Machine-learning estimates, not calculations

P-6m2 TaN (10-11)/I4/mmm Sr2TiO4 (001) was studied in estimated r2SCAN+rVV10 (remark: this method failed a lab check: work of separation), where its work of separation (WoS) equals 2.61 J/m^2.

Within estimated r2SCAN+rVV10, P-31m Ta2N (0001)/P4_2/mnm MgH2 (101) (remark: this method failed a lab check: work of separation) is found to have a work of separation (WoS) of 2.81 J/m^2.

Pm-3m ZrRu(110) on R-3m KTbS2(10-14) was studied in estimated r2SCAN+rVV10 (remark: this method failed a lab check: work of separation), where its work of separation (WoS) equals 1.73 J/m^2.

Im-3m Fe (110)/Fm-3m Rb2PtCl6 (111) was studied in estimated r2SCAN+rVV10 (remark: this method failed a lab check: work of separation), where its work of separation (WoS) equals 1.06 J/m^2.

Within estimated r2SCAN+rVV10, Im-3m Ta(110) on Fm-3m NaCl(110) (remark: this method failed a lab check: work of separation) is found to have a work of separation (WoS) of 0.58 J/m^2.

Pm-3m RuAl(110) on Pnma MgB4(101) was studied in estimated r2SCAN+rVV10 (remark: this method failed a lab check: work of separation), where its work of separation (WoS) equals 2.81 J/m^2.

Within estimated r2SCAN+rVV10, Fm-3m LuS (100)/Pnma PtGe (001) is found to have a work of separation (WoS) of 1.96 J/m^2.

Within estimated r2SCAN+rVV10, R-3 Pd20Te7(01-12) on Fm-3m NaCl(100) (remark: this method failed a lab check: work of separation) is found to have a work of separation (WoS) of 0.45 J/m^2.